All results below come from a machine-learned surrogate that estimates what the named method would give; none is a calculation or measurement. Some random noise has been added.

The table lists the surrogate hybrid DFT (HSE06) E_bind for neutral pair from neutral constituents (isolated defects minus complex) for Be replacing Zn adjacent to Ti replacing Zn in cubic ZnS as about 1.3 eV.
Surrogate hybrid DFT (HSE06) | N_i-Zn_In in InP | pairing energy for neutral defects (energy released on pairing) | 0.83 eV
If surrogate hybrid DFT (HSE06) is used for the sodium–gold complex (Na$_{\mathrm{i}}$–Au$_{\mathrm{i}}$) in zincblende Si$_{0.5}$Ge$_{0.5}$ (F$\bar{4}$3m, no. 216, ordered alloy), the resulting E$_{bind}$ for neutral defects (positive = bound) is about 1.14 eV.
The surrogate hybrid DFT (HSE06) value of the binding energy of the complex (energy released on pairing) for neutral pair from neutral constituents for interstitial B complexed with interstitial Na in zinc blende ZnS (F-43m) is 1.4 eV.
Question: For an interface between V$_3$Rh and Ge(111) containing substitutional Ga (remark: an idealized interface), what is the segregation energy (negative when the best interface site is more stable than a site inside the semiconductor) in surrogate DFT (r2SCAN)? Answer: -0.7 eV.
In this work, the segregation energy (final minus initial energy as the dopant leaves the semiconductor interior for the best interface site) for a single As atom replacing Si located at the Si(111)/TiGe$_2$ (C54) boundary (remark: an idealized interface) at the surrogate DFT (r2SCAN) level is -0.5 eV.
The value we adopt for the surrogate hybrid DFT (HSE06) stepwise interstitial binding energy of a vacant site bordered by one Be in substitutional positions in Ge with interstitial W attached (remark: all defects neutral) is about 3.5 eV.
The short answer is that the surrogate hybrid DFT (HSE06) binding energy (positive if they attract) (between neutral defects) for the Ti interstitial paired with the W interstitial in corundum (Al2O3) is about 1.3 eV.
If you need the E_bind (neutral defects, positive means attraction) for O replacing Ge paired with a missing Ge atom in zinc-blende SiGe (an ordered alloy), surrogate hybrid DFT (HSE06) gives about 1.7 eV.
Evaluating the E_bind (> 0 is attractive) for neutral pair from neutral constituents for an oxygen-for-germanium substitution complexed with interstitial platinum (O_Ge–Pt_i) in zinc-blende GeSi (atomically ordered alloy) with surrogate hybrid DFT (HSE06) gives 2.4 eV.
With surrogate DFT (r2SCAN), the interfacial dopant segregation energy for the S-on-Si substitution located at the Si(001)/a-Ba$_{0.8}$La$_{0.2}$O$_{1.1}$ boundary (remark: an idealized interface; a learned potential made the glass) is -3.2 eV.
According to surrogate hybrid DFT (HSE06), the binding energy (positive if they attract) (between neutral defects) for the tungsten–silver complex (W_Ge–Ag_i) in zinc-blende SiGe (ordered alloy) equals 1.76 eV.
Our surrogate r2SCAN+rVV10 estimate of the impurity-modified work of separation for an interface holding 4.8 Cr atoms per square nanometre between Au(111) and fluorite-type CeO$_2$(110) (remark: this method failed a lab check: a work of adhesion's change between two substrates) is 2.2 J m-2.
The interfacial segregation energy (energy at the preferred interface site, taking the semiconductor interior as zero) that surrogate DFT (r2SCAN) assigns to Sn occupying one Si site sitting between the Ni$_3$Ge film and the Si(001) surface (remark: an idealized interface) is about -0.4 eV.
The trapping energy (energy released when the neutral cluster binds one more neutral interstitial) obtained with surrogate hybrid DFT (HSE06) for Ru at an interstitial site bound to the AsV cluster in α-Ge is about 3.7 eV.
